{"compound": "orthorhombic ScCrWO6", "space_group": "Pna21, orthorhombic", "method": "ML-r2SCAN+U and HSE06", "static dielectric constant ε_0": 20.5}
{"compound": "orthorhombic Ba4Te2SeO", "space_group": "Pmmn, orthorhombic", "method": "ML-r2SCAN and r2SCAN+rVV10", "static dielectric constant ε_0": 14.4}
{"compound": "LiSiC2", "space_group": "P-4n2", "method": "ML-r2SCAN", "static dielectric constant ε_0": 10.9}
{"compound": "tetragonal BaSr3As2O", "space_group": "I4mm, tetragonal", "method": "ML-r2SCAN and r2SCAN+rVV10", "static dielectric constant ε_0": 21.2}
{"compound": "monoclinic C13H14N4S", "space_group": "Pc, monoclinic", "method": "ML-r2SCAN and r2SCAN+rVV10", "static dielectric constant ε_0": 3.97}
{"compound": "monoclinic InSc3O6", "space_group": "Cm, monoclinic", "method": "ML-r2SCANh", "static dielectric constant ε_0": 17.8}
{"compound": "orthorhombic BaTh(BO3)2", "space_group": "Pmn21, orthorhombic", "method": "ML-HSE06", "static dielectric constant ε_0": 14.3}
{"compound": "triclinic Rb2TiPoSe2", "space_group": "P1, triclinic", "method": "ML-r2SCAN and r2SCAN+rVV10", "static dielectric constant ε_0": 8.6}
{"compound": "orthorhombic Li3Ga3Te2S4", "space_group": "Cmc21, orthorhombic", "method": "ML-r2SCAN and r2SCAN+rVV10", "static dielectric constant ε_0": 8.4}
{"compound": "NaLaNiWO6", "space_group": "P21/m", "method": "ML-r2SCAN+U and HSE06", "static dielectric constant ε_0": 19.5}
{"compound": "orthorhombic CsRb2AgS2", "space_group": "Pnnm, orthorhombic", "method": "ML-HSEsol", "static dielectric constant ε_0": 6.9}
{"compound": "orthorhombic Ba4InTaO8", "space_group": "Cmmm, orthorhombic", "method": "ML-r2SCAN", "static dielectric constant ε_0": 24.0}
{"compound": "monoclinic HeSc2Hf3N6", "space_group": "C2/m, monoclinic", "method": "ML-r2SCAN", "static dielectric constant ε_0": 54.8}
{"compound": "CaMg3Si16O36", "space_group": "Fddd", "method": "ML-r2SCAN", "static dielectric constant ε_0": 5.06}
{"compound": "trigonal BaTaMoO6", "space_group": "P-3, trigonal", "method": "ML-r2SCANh", "static dielectric constant ε_0": 19.7}
{"compound": "monoclinic CsRbLi4As2", "space_group": "P21/m, monoclinic", "method": "ML-r2SCAN", "static dielectric constant ε_0": 11.6}
{"compound": "monoclinic Li9Ag9As2O6", "space_group": "C2/c, monoclinic", "method": "ML-r2SCAN", "static dielectric constant ε_0": 14.7}
{"compound": "triclinic MgFeSn2O6", "space_group": "P1, triclinic", "method": "ML-r2SCAN+U and HSE06", "static dielectric constant ε_0": 11.5}
{"compound": "NaYBeWN4", "space_group": "I-4", "method": "ML-r2SCAN", "static dielectric constant ε_0": 14.9}
{"compound": "monoclinic ZnFeO2", "space_group": "Cm, monoclinic", "method": "ML-r2SCAN+U and HSE06", "static dielectric constant ε_0": 9.4}
{"compound": "In12Ga11Si2P23", "space_group": "Cm", "method": "ML-r2SCAN", "static dielectric constant ε_0": 13.3}
{"compound": "orthorhombic TaNbP4O12", "space_group": "Pmm2, orthorhombic", "method": "ML-r2SCAN+U and HSE06", "static dielectric constant ε_0": 6.6}
{"compound": "monoclinic Ba4Te3Se", "space_group": "P2/c, monoclinic", "method": "ML-r2SCAN and r2SCAN+rVV10", "static dielectric constant ε_0": 11.6}
{"compound": "trigonal Sr5Zn2AgAs5", "space_group": "P-3, trigonal", "method": "ML-r2SCAN and r2SCAN+rVV10", "static dielectric constant ε_0": 17.6}
{"compound": "monoclinic Li3CrO4", "space_group": "P2/c, monoclinic", "method": "ML-r2SCAN", "static dielectric constant ε_0": 22.4}
{"compound": "rhombohedral PbPt3O7", "space_group": "R-3, rhombohedral", "method": "ML-r2SCAN", "static dielectric constant ε_0": 11.7}
{"compound": "trigonal Fe4As2O9", "space_group": "P321, trigonal", "method": "ML-r2SCAN+U, with HSE06's ε∞", "static dielectric constant ε_0": 10.9}
{"compound": "CsLa6Sc2AgTe13", "space_group": "Fdd2", "method": "ML-HSEsol", "static dielectric constant ε_0": 15.6}
{"compound": "triclinic BaAg(SeO4)2", "space_group": "P-1, triclinic", "method": "ML-r2SCAN and HSE06", "static dielectric constant ε_0": 9.5}
{"compound": "ScInGeS4", "space_group": "P21", "method": "ML-r2SCAN and r2SCAN+rVV10", "static dielectric constant ε_0": 20.6}
{"compound": "rhombohedral AgFe3(MoO4)2(OH)6", "space_group": "R-3m, rhombohedral", "method": "ML-r2SCAN+U and HSE06", "static dielectric constant ε_0": 13.1}
{"compound": "K3Li3P2", "space_group": "R-3m", "method": "ML-r2SCAN", "static dielectric constant ε_0": 10.8}